compound & method & remark & conduction band step from the first layer to the second layer [eV] \\
\hline
PbHf0.25Ti0.75O3/LaAl0.25Sc0.75O3 interface, strained to SrTiO3 (001) & an ML model of a dielectric-dependent hybrid + SOC & this method failed a lab check & 2.85 \\
KTaO3/SrHfO3 interface, strained to CaTiO3 (001) & an ML model of a dielectric-dependent hybrid + SOC & this method failed a lab check & 2.40 \\
BiSc0.5Lu0.5O3/Sr0.5Ca0.5SnO3 on AgNbO3(001) & an ML model of a dielectric-dependent hybrid + SOC & this method failed a lab check & -0.53 \\
Ba0.5Sr0.5ZrO3/PbZr0.5Sn0.5O3 interface, strained to BaSn0.5Ge0.5O3 (001) & an ML model of a dielectric-dependent hybrid + SOC & this method failed a lab check & -1.07 \\
CaTiO3/Ba0.5Sr0.5Zr0.75Hf0.25O3 on Sr0.5Pb0.5Hf0.25Sn0.75O3(001) & an ML model of a dielectric-dependent hybrid + SOC & this method failed a lab check & 1.45 \\
NaSbO3/K0.5Ag0.5NbO3 interface, strained to KTa0.75Sb0.25O3 (001) & an ML model of a dielectric-dependent hybrid + SOC & this method failed a lab check & 0.73 \\
β-AlGaO3/β-(In0.125Ga0.875)2O3 interface, strained to β-Al1.5Ga0.5O3 (−201) & an ML model of a dielectric-dependent hybrid + SOC & this method failed a lab check & -1.07 \\
β-Al0.75Ga1.25O3/β-Al1.5In0.25Ga0.25O3 on β-Al0.25Ga1.75O3(001) & an ML model of a dielectric-dependent hybrid + SOC & this method failed a lab check & 0.23 \\
NaSbO3/K0.5Na0.5SbO3 interface, strained to PrScO3 (001) & an ML model of a dielectric-dependent hybrid + SOC & this method failed a lab check & -0.68 \\
AgTa0.75Nb0.25O3/KTa0.25Nb0.75O3 interface, strained to NaTaO3 (001) & an ML model of a dielectric-dependent hybrid + SOC & this method failed a lab check & -0.51 \\
β-Al1.25In0.25Ga0.5O3/β-Al0.75In0.25GaO3 interface, strained to β-Al0.25Ga1.75O3 (010) & an ML model of a dielectric-dependent hybrid + SOC & this method failed a lab check & -0.24 \\
PbSnO3/BaTiO3 interface, strained to La0.5Bi0.5ScO3 (001) & an ML model of a dielectric-dependent hybrid + SOC & this method failed a lab check & -0.21 \\